Within ML-r2SCAN meta-GGA, TaZr3P4 (R3) is found to have a ρ(300 K) of 39 micro-ohm cm.